A fitted model's guesses for known or invented materials

| Crystal | Theory | Remark | Hole injection barrier [eV] |
|---|---|---|---|
| RhGa on Ge(110) | ML-r²SCAN with HSE06 band edges | this method failed a lab check | 0.06 |
| Fe₃Ge on diamond (001) | ML-r²SCAN with HSE06 band edges | this method failed a lab check | 1.07 |
| YGa6 on F-terminated diamond(001) | ML-r²SCAN with HSE06 band edges | this method failed a lab check | 4.40 |
| TaSn₂ on InAs (001) | ML-r²SCAN with HSE06 band edges | this method failed a lab check | 0.62 |
| AuPb2 on O-terminated diamond(111) | ML-r²SCAN with HSE06 band edges | this method failed a lab check | 1.15 |
| TiSb on Ge (001) | ML-r²SCAN with HSE06 band edges | this method failed a lab check | 0.15 |
| ZrRuSi on AlGaAs2(001) | ML-r²SCAN with HSE06 band edges | this method failed a lab check | 0.90 |
| YAu on GaP(001) | ML-r²SCAN with HSE06 band edges | this method failed a lab check | 1.43 |
| CuGa₂ on AlGaN₂ (0001̄) | ML-r²SCAN with HSE06 band edges | this method failed a lab check | 2.22 |
| NbB2 on c-BN(110) | ML-r²SCAN with HSE06 band edges | this method failed a lab check | 2.88 |
| ScPt on 4H-SiC (0001̄) | ML-r²SCAN with HSE06 band edges | this method failed a lab check | 1.48 |
| Hf₄CuSi₄ on ZnO (0001̄) | ML-r²SCAN with HSE06 band edges | this method failed a lab check | 2.46 |
| Ta3Sb on Ge(110) | ML-r²SCAN with HSE06 band edges | this method failed a lab check | 0.10 |
| FeB₄ on c-BN (001) | ML-r²SCAN with HSE06 band edges | this method failed a lab check | 2.93 |
| YZn on InAlAs₂ (001) | ML-r²SCAN with HSE06 band edges | this method failed a lab check | 1.18 |
| Zr₃Si₂ on AlGaN₂ (0001̄) | ML-r²SCAN with HSE06 band edges | this method failed a lab check | 2.58 |